# Approximate values from a learned model for real and hypothetical materials (not first-principles results)

NbPtTeNi (F-43m, cubic) | ML-r2SCAN | sunlight absorbed by an opaque piece: 48.0 %
La6AlGa5 (Immm) | ML-r2SCAN | sunlight absorbed by an opaque piece: 38.3 %
BaIn2Ge (P21/m, monoclinic) | ML-r2SCAN | sunlight absorbed by an opaque piece: 44.7 %
MnCo3 (Pm-3m, cubic) | ML-r2SCAN | sunlight absorbed by an opaque piece: 35.7 %
Ca2RhN2 (I4/mmm, tetragonal) | ML-r2SCAN | sunlight absorbed by an opaque piece: 63.3 %
Sb3AsSe3 (R-3m, rhombohedral) | ML-r²SCAN+rVV10 | sunlight absorbed by an opaque piece: 40.9 %
LaMg2Zn2Ga2 (R-3m, rhombohedral) | ML-r2SCAN | sunlight absorbed by an opaque piece: 43.3 %
LiFe4Co8Be3 (P4/mmm, tetragonal) | ML-r2SCAN | sunlight absorbed by an opaque piece: 37.7 %
Re3Ru2OsB9 (Pmm2, orthorhombic) | ML-r2SCAN | sunlight absorbed by an opaque piece: 48.8 %
Ba2RuFe (I-43m) | ML-r2SCAN | sunlight absorbed by an opaque piece: 49.8 %
Ba2NiAu3Sn4 (P-4m2, tetragonal) | ML-r2SCAN | sunlight absorbed by an opaque piece: 40.6 %
Ba4SrLaGe2 (P2/m) | ML-r2SCAN | sunlight absorbed by an opaque piece: 56.2 %
YbCdSn (P63/mmc, hexagonal) | ML-r2SCAN | sunlight absorbed by an opaque piece: 44.5 %
Y2Ni4ZnSb3 (P-4m2, tetragonal) | ML-r2SCAN | sunlight absorbed by an opaque piece: 47.0 %
Sc3Rh2NiGa3 (P-62m, hexagonal) | ML-r2SCAN | sunlight absorbed by an opaque piece: 40.2 %
BaCo6Ni4AuC2 (Fm-3m, cubic) | ML-r2SCAN | sunlight absorbed by an opaque piece: 41.9 %
Y5Mg2Ga (Pbam, orthorhombic) | ML-r2SCAN | sunlight absorbed by an opaque piece: 42.3 %
Sr4Pd (Pm-3m, cubic) | ML-r2SCAN | sunlight absorbed by an opaque piece: 35.0 %
LaSc2Zn5Ga5Si (C222, orthorhombic) | ML-r2SCAN | sunlight absorbed by an opaque piece: 36.9 %
Y3AuIn3Ge2 (P-4m2, tetragonal) | ML-r2SCAN | sunlight absorbed by an opaque piece: 42.0 %
La2PdAuP2 (P-6m2, hexagonal) | ML-r2SCAN | sunlight absorbed by an opaque piece: 57.1 %
Pd2Ga3Ge (Cm, monoclinic) | ML-r2SCAN | sunlight absorbed by an opaque piece: 31.6 %
Sr4In3 (P41, tetragonal) | ML-r2SCAN | sunlight absorbed by an opaque piece: 39.7 %
NdNi2As2 (I4/mmm) | ML-r2SCAN | sunlight absorbed by an opaque piece: 44.2 %
TaCoRhIr (Pmmm, orthorhombic) | ML-r2SCAN | sunlight absorbed by an opaque piece: 40.8 %
Sc3Ru4In (P4/mmm, tetragonal) | ML-r2SCAN | sunlight absorbed by an opaque piece: 40.8 %
Mn5Pd3 (I4/mmm, tetragonal) | ML-r2SCAN | sunlight absorbed by an opaque piece: 42.3 %
SrAlIn12Bi5 (P4/nmm, tetragonal) | ML-r²SCAN+rVV10 | sunlight absorbed by an opaque piece: 22.7 %
Mg3RuRh2Sn3 (P-62m) | ML-r2SCAN | sunlight absorbed by an opaque piece: 43.5 %
La2Ru3B5 (C2, monoclinic) | ML-r2SCAN | sunlight absorbed by an opaque piece: 50.8 %
Sc2Sn2Au (I4/mmm, tetragonal) | ML-r2SCAN | sunlight absorbed by an opaque piece: 43.1 %
TaIrGa (P-62m, hexagonal) | ML-r2SCAN | sunlight absorbed by an opaque piece: 48.2 %